# ML estimates for known or invented materials

At the ML-r²SCAN level, Zr3Pt on amorphous Al2O3 with 4.5 O/nm² between them (remark: a learned potential made the glass; this method failed a lab check) shows an eWF of 3.66 eV.

At the ML-r²SCAN level, crystalline Sn3NiC4 deposited on Al2O3 (remark: a learned potential made the glass; this method failed a lab check) shows an eWF of 4.19 eV.